Machine-learning estimates, not calculations

Within ML-hybrid DFT (HSE06), the Nᵢ–Oᵢ pair in germanium (remark: shallow levels aren't counted) is found to have a transition level ε(+1/0) measured down from the CBM of 0.14 eV.

Within ML-predicted hybrid DFT (HSE06), La on Hf's site next to interstitial Fe in HfO2 [Pca21] (remark: shallow levels aren't counted) is found to have a transition level ε(0/-1) measured down from the CBM of 2.28 eV.

Within ML-estimated hybrid DFT (HSE06), S on O's site next to Ta on Al's site in α-Al2O3 [R-3c] (remark: shallow levels aren't counted) is found to have a transition level ε(0/-1) measured down from the CBM of 0.93 eV.

The Ge_Si–O_Si pair in α-quartz silica [P3₂21, no. 154] was studied in surrogate hybrid DFT (HSE06) (remark: shallow levels aren't counted), where its transition level ε(0/-1) measured down from the CBM equals 3.02 eV.